Surrogate-model predictions (not calculations)

Within ML-r²SCAN+rVV10, Immm Na2PtO2(011) on P41212 TeO2(110) (remark: this method failed a lab check) is found to have an ideal work of separation (W_sep) of 1.0 J m⁻². The (100) face of Ti3TaMo (C2/m, monoclinic) was studied in ML-r²SCAN, where its WF equals 3.6 eV. Within ML-DD-RSH-CAM, a Ga-site vacancy in TlGa3As4 (I-42m, tetragonal) (remark: further charges may be stable) is found to have a (0/-1) defect level above the top of the valence band of 0.3 eV. Within ML-HSE06, K3SeF (Pm-3m, cubic) is found to have an estimated Eg of 3.4 eV.